In place of calculations or measurements, all entries below give a machine-learned model's estimate of what the named method would yield. Some random noise has been added.

The predicted relaxed film-substrate work of separation for Os(0001) in contact with Nb2O5(111) (B-type pentoxide structure) across an interface containing C at 11.9 atoms per nm² (remark: not checked against measurements), using ML-estimated r2SCAN, is about 0.9 J/m2.
Here the relaxed separation work for a film of RuAl(110) on B-ended aluminium diboride-type ZrB2(0001) with 7.3e14 Ti atoms per square centimetre at the interface (remark: this method has passed no lab check, and failed one on pairs that react) is given by ML-estimated r2SCAN+rVV10 as 4.53 J/m2.
Entry for W(110) bonded to TaN-ended tungsten carbide-type TaN(10-11) with an amount of O equivalent to 0.83 ML in between (remark: this method has passed no lab check, and failed one on pairs that react): ML-estimated r2SCAN+rVV10 impurity-modified work of separation = 2.1 J/m2.
The table lists the ML-estimated r2SCAN+rVV10 relaxed interfacial work of separation for fluorite-type NiSi2(111) coated with Ag(111), with C at an areal density of 4.0 nm^-2 at the boundary (remark: this method has passed no lab check, and failed one on pairs that react) as 1.5 J/m².
The ML-estimated r2SCAN number for the relaxed film-substrate work of separation of Cr(110) in contact with FeB-type TiB(210) across an interface containing 1/4 ML of S (remark: not checked against measurements) is 3.1 J/m².
The ML-estimated r2SCAN+rVV10 prediction for the interfacial work of separation (both surfaces relaxed, impurity retained by the one that binds it more strongly) of the Ir(111)-on-rutile-type OsO2(110) interface carrying S at 10.0 atoms per nm² (remark: this method has passed no lab check, and failed one on pairs that react) is 1.29 J/m2.
For a system consisting of the interface between NiAl(110) and N-ended ε-Fe2N-type Ta2N(-12-11) containing 1.2e15 atoms/cm² of P (remark: not checked against measurements), the ML-estimated r2SCAN relaxed film-substrate work of separation is 1.8 J/m2.
ML-estimated r2SCAN puts the work of separation after relaxation for the In(101)/Nb-ended 211 MAX-type Nb2AlC(0001) interface with a sheet density of 5.3e14 B atoms per cm² (remark: not checked against measurements) at 2.5 J/m².
Method: ML-estimated r2SCAN; property: separation energy per unit area (after relaxation, impurity kept on the side that minimizes the energy); structure: W(110)/rock salt-type TaN(110) with S impurities at 1.3e15 cm⁻² between film and substrate (remark: not checked against measurements); value: about 2.5 J/m2.
The ML-estimated r2SCAN relaxed work of separation for an overlayer of RuAl(110) on VC(110) (rock salt structure) with H impurities at 1.4e15 cm⁻² at the buried interface (remark: not checked against measurements) is 2.0 J/m².
The ML-estimated r2SCAN+rVV10 functional places the relaxed work of separation (cost per unit area of detaching the film, with the impurity on the more favourable face) for Cr(110) deposited over N impurities at 9.0e14 cm⁻² on Y2SiO5(001) (X2 oxyorthosilicate structure) (remark: this method failed a lab check: a work of adhesion's change between two substrates) at about 1.09 J/m².
Applied to an interface holding an amount of H equivalent to 0.22 ML between CuZn(110) and CoSi(110) (FeSi structure) (remark: not checked against measurements), ML-estimated r2SCAN gives the work of separation as 1.9 J/m².
